These calculated values have been blurred a little, so none is exact

* 4H-SiC, one P atom in place of a host C atom next to substitutional Cl on the C site: approximate HSE06 (remark: Cl_C–P_C(+4) may not be converged) +4/+3 level below the conduction band minimum 1.91 eV
* wurtzite GaN, Ca on the Ga sublattice paired with Mn at a site normally held by Ga at nearest-neighbour distance: approximate HSE06 binding energy in the neutral charge state 0.9 eV
* monoclinic HfO2, single N atom replacing O as a nearest neighbour of an interstitial Cu atom: approximate HSE06 (remark: the host may rearrange around N_O–Cu_i(-2)) transition level above valence band (0/-2) 5.6 eV
* Si-I, nearest-neighbour configuration of the In_Si substitutional defect and Te at a site normally held by Si: approximate HSE06 neutral complex dissociation energy 2.09 eV